# Output of a DFT surrogate for materials that may not exist (not first-principles results)

Within ML-r2SCAN shifted to the HSE06 gap, hexagonal F1 Lu3 O12 Se4 (space group #186) is found to have a birefringence at 589 nm of 0.03.
orthorhombic Au1 Cs1 Li2 O2 (space group #58) was studied in ML-r2SCAN shifted to the HSE06 gap, where its birefringence at 589 nm equals 0.10.
AcFeGe2O7 (space group P3121) was studied in ML-r2SCAN+U shifted to the HSE06 gap, where its birefringence at 589 nm equals 0.03.
Within ML-r2SCAN+rVV10 shifted to the HSE06 gap, orthorhombic Au2 Na1 P1 S4 (space group #23) is found to have a birefringence at 589 nm of 0.3.
Zn4MgS5 (space group R-3m) was studied in ML-r2SCAN+rVV10 shifted to the HSE06 gap, where its birefringence at 589 nm equals 0.022.
Within ML-r2SCAN shifted to the HSE06 gap, monoclinic Nb1 O4 Sc1 (space group #12) is found to have a birefringence at 589 nm of 0.08.
Within ML-r2SCAN+rVV10 shifted to the HSE06 gap, orthorhombic Au1 In1 S2 (space group #49) is found to have a birefringence at 589 nm of 0.25.
rhombohedral Cr1 Ga6 O12 (space group #148) was studied in ML-r2SCAN shifted to the HSE06 gap, where its birefringence at 589 nm equals 0.24.
orthorhombic Cu3 Li7 Na4 Si1 Te9 (space group #20) was studied in ML-r2SCAN shifted to the HSE06 gap, where its birefringence at 589 nm equals 0.12.
Within ML-r2SCAN+rVV10 shifted to the HSE06 gap, orthorhombic Au4 Ca5 P1 Te9 Y3 (space group #63) is found to have a birefringence at 589 nm of 0.3.
Within ML-r2SCAN shifted to the HSE06 gap, CsIn(SO4)2 (space group C2/m) is found to have a birefringence at 589 nm of 0.019.
Within ML-r2SCAN+rVV10 shifted to the HSE06 gap, tetragonal Cs4 H4 N2 S1 (space group #127) is found to have a birefringence at 589 nm of 0.03.
trigonal O6 Sc1 Te1 Y1 (space group #163) was studied in ML-r2SCAN shifted to the HSE06 gap, where its birefringence at 589 nm equals 0.07.
Within ML-r2SCAN shifted to the HSE06 gap, monoclinic Ba2 K2 Np1 S5 (space group #12) is found to have a birefringence at 589 nm of 0.14.
orthorhombic La1 O4 V1 (space group #63) was studied in ML-r2SCAN shifted to the HSE06 gap, where its birefringence at 589 nm equals 0.09.
monoclinic La1 Li1 Nb1 O6 Sc1 (space group #12) was studied in ML-r2SCAN shifted to the HSE06 gap, where its birefringence at 589 nm equals 0.04.